Surrogate-model predictions

- Fm-3m Pt(100) on I41/amd YSi2(101): ML-estimated r2SCAN+rVV10 ideal work of separation 4.83 J m⁻²
- AcH$_2$(111) [Fm-3m] deposited on CaMg$_2$Sb$_2$(0001) [P-3m1]: ML-estimated r2SCAN+rVV10 (remark: this method failed a lab check: work of separation) ideal work of separation 0.92 J m⁻²